Estimates for ideal, clean interfaces

ML-r²SCAN+rVV10 gives orthorhombic Sb2Se3(100) on trigonal La2O2S(01-11) a work of separation of 0.37 J/m².
ML-r²SCAN+rVV10 predicts that Pm-3m LaB6(111) on Fm-3m Pd(110) has a work of separation of 2.87 J/m².
ML-r²SCAN+rVV10 gives P-AuBr(001) on cubic Si(100) a work of separation of 0.48 J/m².
ML-r²SCAN+rVV10 predicts that bcc Cr(111) on hexagonal Co(10-10) has a work of separation of 4.36 J/m².
ML-r²SCAN+rVV10 gives Cmcm TiSi2(010) on R-3m TlBiS2(10-14) (remark: this method failed a lab check: work of separation) a work of separation of 1.79 J/m².
ML-r²SCAN+rVV10 gives cubic TlBr(110) on monoclinic Cu2SnS3(010) a work of separation of 0.59 J/m².
ML-r²SCAN+rVV10 gives Pm-3m NbIr3(100) on Pm-3m NdHg(111) a work of separation of 3.88 J/m².
ML-r²SCAN+rVV10 gives cubic ZrRu(110) on fcc Pt(100) a work of separation of 5.61 J/m².